Estimates for ideal, clean interfaces

ML-estimated r²SCAN+rVV10 predicts that Pnma YCrO3(001) with a Pnma YScO3(001) overlayer has a work of separation (WoS) of 3.48 J/m^2.

ML-estimated r²SCAN+rVV10 gives Im-3m Nb(111) on Pm-3n Nb3Ge(111) a work of separation (WoS) of 4.2 J/m^2.

ML-estimated r²SCAN+rVV10 predicts that Ca(001) on a MgWO4(−111) (wolframite type) substrate (remark: this method failed a lab check: a work of adhesion's change between two substrates) has an interfacial cleavage energy of 1.64 J/m^2.

ML-estimated r²SCAN+rVV10 predicts that Tl(0001) on a ZnWO4(010) (wolframite type) substrate (remark: this method failed a lab check: a work of adhesion's change between two substrates) has an interfacial cleavage energy of 0.5 J/m^2.

ML-estimated r²SCAN+rVV10 predicts that R-3m MgAl2Se4(0001) with an I4/mcm Hf2Si(001) overlayer (remark: this method failed a lab check: work of separation) has a work of separation (WoS) of 0.93 J/m^2.

ML-estimated r²SCAN+rVV10 predicts that Pm-3m YPt3(100) with a P63/mmc Cd(0001) overlayer has a work of separation (WoS) of 2.9 J/m^2.

ML-estimated r²SCAN+rVV10 gives Fm-3m CdF2(110) on P63mc ZnO(11-20) a work of separation (WoS) of 1 J/m^2.

ML-estimated r²SCAN+rVV10 gives Fm-3m Au(110) with a P4/mmm SrNb4O6(001) overlayer a work of separation (WoS) of 1.72 J/m^2.

ML-estimated r²SCAN+rVV10 predicts that Pmc21 ScAlN2(010) [wurtzite (10-10)] with a Pnma TiSi(001) overlayer (remark: this method failed a lab check: work of separation) has a work of separation (WoS) of 1.95 J/m^2.

ML-estimated r²SCAN+rVV10 gives Pnma CaTiO3(100) with a Pbcn Mo2C(010) overlayer (remark: this method failed a lab check: work of separation) a work of separation (WoS) of 2.24 J/m^2.

ML-estimated r²SCAN+rVV10 predicts that Pbca ZnAs(010) with a Pm-3m CsPbCl3(100) overlayer has a work of separation (WoS) of 0.43 J/m^2.

ML-estimated r²SCAN+rVV10 predicts that I4/mmm Y2BiO2(101) with a P-6m2 WC(10-11) overlayer has a work of separation (WoS) of 2.31 J/m^2.

ML-estimated r²SCAN+rVV10 gives Ia-3 Dy2O3(110) with a Pm-3m TiIr3(110) overlayer (remark: this method failed a lab check: work of separation) a work of separation (WoS) of 2.35 J/m^2.

ML-estimated r²SCAN+rVV10 gives Pm-3n W(110) on P-3m1 Zr5Te6(11-20) a work of separation (WoS) of 3.03 J/m^2.

ML-estimated r²SCAN+rVV10 gives I-42d CdGeAs2(100) with an I-4 ZnAl2Te4(100) overlayer a work of separation (WoS) of 1.34 J/m^2.

ML-estimated r²SCAN+rVV10 predicts that Fm-3m Ir(111) on P43212 Y2Ge2O7(001) (remark: this method failed a lab check: work of separation) has a work of separation (WoS) of 1.19 J/m^2.

ML-estimated r²SCAN+rVV10 gives I4/mcm CuAl2(110) with an Im-3m K(110) overlayer a work of separation (WoS) of 1.13 J/m^2.

ML-estimated r²SCAN+rVV10 predicts that I4/m Ti4O5(001) on Fm-3m Ag(100) has a work of separation (WoS) of 1.5 J/m^2.

ML-estimated r²SCAN+rVV10 predicts that Fm-3m NiSi2(111) with a P63/mmc Be(0001) overlayer has a work of separation (WoS) of 2 J/m^2.

ML-estimated r²SCAN+rVV10 gives P63/mmc Tm(10-10) with a Fm-3m Ir2P(100) overlayer a work of separation (WoS) of 5.17 J/m^2.

ML-estimated r²SCAN+rVV10 predicts that Pnma Ca2GeO4(101) with a P42/mnm SnO2(110) overlayer has a work of separation (WoS) of 1.37 J/m^2.

ML-estimated r²SCAN+rVV10 gives P42/nmc HfO2(001) on Pca21 ZrO2(100) a work of separation (WoS) of 3.69 J/m^2.

ML-estimated r²SCAN+rVV10 predicts that Fm-3m Th(100) with a P21/m Ir4Si5(001) overlayer has a work of separation (WoS) of 3.31 J/m^2.

ML-estimated r²SCAN+rVV10 predicts that P21/m MoTe2(001) with a R32 Ni3S2(21-31) overlayer has a work of separation (WoS) of 0.34 J/m^2.

ML-estimated r²SCAN+rVV10 predicts that Fm-3m Pt(110) with a Fm-3m Ir2P(100) overlayer has a work of separation (WoS) of 4.37 J/m^2.

ML-estimated r²SCAN+rVV10 predicts that Fd-3m HfMo2(111) on R-3 La4Ti3O12(01-12) (remark: this method failed a lab check: work of separation) has a work of separation (WoS) of 2.61 J/m^2.

ML-estimated r²SCAN+rVV10 gives Cmcm La3TaO7(100) with a Pm-3m TmAu(100) overlayer (remark: this method failed a lab check: work of separation) a work of separation (WoS) of 1.39 J/m^2.

ML-estimated r²SCAN+rVV10 gives Pmc21 ScAlN2(010) [wurtzite (10-10)] with a P42/mnm TaO2(101) overlayer (remark: this method failed a lab check: work of separation) a work of separation (WoS) of 2.51 J/m^2.

ML-estimated r²SCAN+rVV10 predicts that Pa-3 RuS2(100) with a Pbam Bi2Al4O9(001) overlayer has a work of separation (WoS) of 0.65 J/m^2.

ML-estimated r²SCAN+rVV10 predicts that P63/mmc Re(0001) with a Fm-3m Ir(110) overlayer has a work of separation (WoS) of 5.56 J/m^2.

ML-estimated r²SCAN+rVV10 gives Pnma Sr2Sn(001) with a C2/c NdB3O6(10-1) overlayer a work of separation (WoS) of 0.92 J/m^2.

ML-estimated r²SCAN+rVV10 predicts that Pm-3n V3Sb(110) with a Pm-3m Ni3Ge(100) overlayer has a work of separation (WoS) of 5.75 J/m^2.